Learned estimates of DFT results for real and hypothetical materials (not simulated directly).

LiTaF6 (R-3), Cl on F's site
functional: ML-DD-RSH-CAM
remark: further charges may be stable
transition level above valence band (+1/0): 4.68 eV

monoclinic As2Se3 (C2/m), F-on-Se substitution
functional: ML-r²SCAN+rVV10 with HSE06 band edges
remark: further charges may be stable
transition level above valence band (+1/0): 0.82 eV

Mg2SeS (P3m1), In on Mg's site
functional: ML-r²SCAN with HSE06 band edges
remark: further charges may be stable
transition level above valence band (+1/0): 3.10 eV

rhombohedral Ba2TiVS6 (R-3), In-on-vanadium substitution
functional: ML-r²SCAN+rVV10 with HSE06 band edges
remark: further charges may be stable
transition level above valence band (+1/0): 0.33 eV

rhombohedral CuCdO2 (R-3m), Cl-on-O substitution
functional: ML-HSE06
remark: further charges may be stable
transition level above valence band (+1/0): 1.54 eV

orthorhombic GeAsO (Pnna), C-on-O substitution
functional: ML-HSE06
remark: further charges may be stable
transition level above valence band (+1/0): 0.73 eV

In3GaP4 (P-43m), O on P's site
functional: ML-r²SCAN with HSE06 band edges
remark: further charges may be stable
transition level above valence band (+1/0): 1.24 eV

monoclinic BS2 (P2_1/c), Cl-on-S substitution
functional: ML-r²SCAN+rVV10 with HSE06 band edges
remark: further charges may be stable
transition level above valence band (+1/0): 0.91 eV

triclinic Mg2B2O5, C-on-O substitution
functional: ML-r²SCAN with HSE06 band edges
remark: further charges may be stable
transition level above valence band (+1/0): 2.19 eV

monoclinic PdSeO4 (C2/c), Ge-on-O substitution
functional: ML-HSE06
remark: further charges may be stable
transition level above valence band (+1/0): 0.79 eV

Cu2InGaTe2Se2 (C2), Al on Cu's site
functional: ML-r²SCAN+rVV10 with HSE06 band edges
remark: further charges may be stable
transition level above valence band (+1/0): 0.95 eV

SmGeO (R-3m), interstitial Ge
functional: ML-r²SCAN with HSE06 band edges
remark: further charges may be stable; 4f levels left out
transition level above valence band (+1/0): 0.50 eV

monoclinic Ge(TeO3)2 (P2_1/c), H interstitial
functional: ML-r²SCAN with HSE06 band edges
remark: further charges may be stable
transition level above valence band (+1/0): 3.64 eV

AlNbO4 (C2/m), O vacancy
functional: ML-HSE06
remark: further charges may be stable
transition level above valence band (+1/0): 4.23 eV

tetragonal AlPaO4 (I-4), Mo-on-Pa substitution
functional: ML-HSE06
remark: further charges may be stable
transition level above valence band (+1/0): 2.60 eV

YSc2In3Se6 (C2/m), Cl on Se's site
functional: ML-HSE06
remark: further charges may be stable
transition level above valence band (+1/0): 0.64 eV

monoclinic SrCa5O6 (C2/m), Cl-on-O substitution
functional: ML-r²SCAN with HSE06 band edges
remark: further charges may be stable
transition level above valence band (+1/0): 5.18 eV

monoclinic LiRaBS3 (P2_1/c), missing Li atom
functional: ML-r²SCAN+rVV10 with HSE06 band edges
remark: further charges may be stable
transition level above valence band (+1/0): 0.52 eV

Mg4ZrN4 (P-1), C on N's site
functional: ML-r²SCAN with HSE06 band edges
remark: further charges may be stable
transition level above valence band (+1/0): 0.70 eV

ZnSb2O6 (P42/mnm), Cl on O's site
functional: ML-r²SCAN with HSE06 band edges
remark: further charges may be stable
transition level above valence band (+1/0): 2.75 eV

tetragonal MgPbF6 (P-42_1c), native F interstitial
functional: ML-r²SCAN with HSE06 band edges
remark: further charges may be stable
transition level above valence band (+1/0): 1.67 eV

ZnSnO3 (R-3), Cr on Zn's site
functional: ML-r²SCAN with HSE06 band edges
remark: further charges may be stable
transition level above valence band (+1/0): 3.25 eV

cubic ordered InAs0.875P0.125 (F-43m), H interstitial
functional: ML-r²SCAN+rVV10 with HSE06 band edges
remark: further charges may be stable
transition level above valence band (+1/0): 0.51 eV

orthorhombic Cs2GeO2 (P2_12_12), Bi-on-Cs substitution
functional: ML-HSE06
remark: further charges may be stable
transition level above valence band (+1/0): 1.07 eV

BiSiTe3 (R-3), Br on Te's site
functional: ML-HSE06
remark: further charges may be stable
transition level above valence band (+1/0): 1.10 eV

cubic ordered In1.5Ga0.5O3 (Ia-3), H interstitial
functional: ML-HSE06
remark: further charges may be stable
transition level above valence band (+1/0): 2.73 eV

orthorhombic Tm2Zn3In2S9 (Pnma), Zn on the Tm site
functional: ML-HSE06
remark: further charges may be stable; 4f levels left out
transition level above valence band (+1/0): 0.42 eV

tetragonal LiLaOTe (P4/nmm), native Te interstitial
functional: ML-HSE06
remark: further charges may be stable
transition level above valence band (+1/0): 0.71 eV

rhombohedral NaBiS2 (R-3m), Te-on-Bi substitution
functional: ML-DD-RSH-CAM
remark: further charges may be stable
transition level above valence band (+1/0): 1.65 eV

rhombohedral AuGaS2 (R-3m), F-on-S substitution
functional: ML-r²SCAN+rVV10 with HSE06 band edges
remark: further charges may be stable
transition level above valence band (+1/0): 1.46 eV

monoclinic SbAsO3 (P2_1/c), Te-on-Sb substitution
functional: ML-r²SCAN+rVV10 with HSE06 band edges
remark: further charges may be stable
transition level above valence band (+1/0): 2.85 eV

orthorhombic perovskite PrInO3, F-on-O substitution
functional: ML-r²SCAN with HSE06 band edges
remark: further charges may be stable; 4f levels left out
transition level above valence band (+1/0): 4.21 eV